Predictions of a model fitted to DFT for materials that may not exist (not first-principles results):

We ran ML-r²SCAN on a (130) slab of BaMg2Mo3 intermetallic (Cmcm) and found that its work function is 2.94 eV.
When Li2HfAl6PbF29 (R-3c) is calculated with ML-r²SCAN (remark: without LO-TO splitting), the maximum zone-center phonon frequency (no LO-TO splitting) is 700 cm^-1.
When NiAl(110) on a LaScO3(100) substrate is calculated with ML-r2SCAN+rVV10 (remark: this method failed a lab check), the work of interfacial separation per unit area is 1.43 J/m2.
When a selenium vacancy in ZrTeSe2 (P-1) is calculated with ML-HSE06 (remark: further charges may be stable), the transition level ε(0/-) measured from the VBM is 0.52 eV.
When LuSi on diamond(110) is calculated with ML-r²SCAN, the interfacial energy is 3.79 J/m2.
When a (001) slab of CePt5Sn2 intermetallic (I4/mmm) is calculated with an ML model of the study of adsorption in HSE06+D4 (starting from r2SCAN's structures), the OH adsorption energy (HSE06+D4) is 0.45 eV.
We ran ML-r2SCAN+rVV10 with HSE06 band edges on trigonal MgAl2C2(0001) covered by cubic CoSi2(110) (remark: this method failed a lab check) and found that its ΦBn is 1.89 eV.
We ran ML-DD-RSH-CAM on iron incorporated on the neodymium sublattice in neodymium zirconium selenide (Nd2ZrSe5) (Pnma) (remark: further charges may be stable; 4f levels left out) and found that its transition level ε(0/-) measured from the VBM is 0.36 eV.
We ran ML-r²SCAN on Co36Fe34Nb16Y14 amorphous alloy (remark: a learned potential made the glass) and found that its energy of formation from the elements is 0.09 eV per atom.
We ran ML-r²SCAN on sodium bismuth oxide (NaBiO2) (R-3m) and found that its r2SCAN electronic dielectric constant is 5.20.
When La2Mg5Zn3Ag5Rh3 (P-4m2) is calculated with ML-r²SCAN, the plasma frequency is 4.08 eV.
We ran ML-r²SCAN on KSb(SO4)2 (P2_12_12_1) and found that its E_f is -1.61 eV per atom.